A (11-2)-oriented surface of Pd2Sc3Y4 (C2/m) was studied in ML-DFT-r2SCAN, where its specific surface energy equals 1.05 J/m².

A (001)-oriented surface of S3Y3Zr (Cm) was studied in ML-DFT-PBEsol, where its specific surface energy equals 1.10 J/m².

The (0001) surface of Ag3Bi (R3) was studied in ML-DFT-r2SCAN, where its specific surface energy equals 0.57 J/m².

A (10-13)-oriented surface of GeLa2RbSbTe2 (P63/mmc) was studied in ML-r2SCAN+rVV10, where its specific surface energy equals 0.59 J/m².